YZn on 6H-SiC(000-1) by ML-r²SCAN with HSE06 band edges (remark: this method failed a lab check) → n-type barrier height 1.87 eV
ZrNi₂Ga contact on Cd₂SeTe(001) by ML-r²SCAN with HSE06 band edges (remark: this method failed a lab check) → n-type barrier height -0.13 eV
PtGe₂ contact on F-terminated diamond(001) by ML-r²SCAN with HSE06 band edges (remark: this method failed a lab check) → n-type barrier height 1.61 eV
LaRh₃ contact on 3C-SiC(001) by ML-r²SCAN with HSE06 band edges (remark: this method failed a lab check) → n-type barrier height 0.66 eV
VIr₃ contact on AlN(0001̄) by ML-r²SCAN with HSE06 band edges (remark: this method failed a lab check) → n-type barrier height 2.50 eV
AuCu₃ contact on Ge(001) by ML-r²SCAN with HSE06 band edges (remark: this method failed a lab check) → n-type barrier height 0.59 eV
ScIr₂ contact on AlP(001) by ML-r²SCAN with HSE06 band edges (remark: this method failed a lab check) → n-type barrier height 0.48 eV
YPd₃ contact on Ga₂AsSb(110) by ML-r²SCAN with HSE06 band edges (remark: this method failed a lab check) → n-type barrier height 0.16 eV
Zr₂Rh contact on CdSe(0001) by ML-r²SCAN with HSE06 band edges (remark: this method failed a lab check) → n-type barrier height -0.56 eV
YIr on AlN(10-10) by ML-r²SCAN with HSE06 band edges (remark: this method failed a lab check) → n-type barrier height 2.58 eV
AuCu contact on InAlAs₂(001) by ML-r²SCAN with HSE06 band edges (remark: this method failed a lab check) → n-type barrier height 0.67 eV
ZrCo₂ contact on Si(001), with Ga segregated at the interface by ML-r²SCAN with HSE06 band edges (remark: this method failed a lab check) → n-type barrier height 0.42 eV
VSi₂ contact on diamond(110) by ML-r²SCAN with HSE06 band edges (remark: this method failed a lab check) → n-type barrier height 4.29 eV
MoN contact on ZnO(0001̄) by ML-r²SCAN with HSE06 band edges (remark: this method failed a lab check) → n-type barrier height 0.54 eV
Ag₃Sb contact on InAlAs₂(001) by ML-r²SCAN with HSE06 band edges (remark: this method failed a lab check) → n-type barrier height 0.74 eV
Nb₂Se₃ contact on CdS(0001) by ML-r²SCAN with HSE06 band edges (remark: this method failed a lab check) → n-type barrier height 0.15 eV